# Neural-network predictions for known or invented materials

According to ML-DFT-r2SCAN, triclinic ordered Cs2Na2Hf0.5Ti0.5O4 in P-1 has a constant-volume specific heat capacity at 298 K of 0.394 J/(g K).

At the ML-DFT-r2SCAN level, trigonal Sn6Mn5GeB2 in P3m1 shows a constant-volume specific heat capacity at 298 K of 0.296 J/(g K).

According to ML-r²SCAN+rVV10, monoclinic Pb2AgCl5 in C2/c has a constant-volume specific heat capacity at 298 K of 0.275 J/(g K).

According to ML-DFT-r2SCAN, Ba(N3)Cl in P21/m has a constant-volume specific heat capacity at 298 K of 0.448 J/(g K).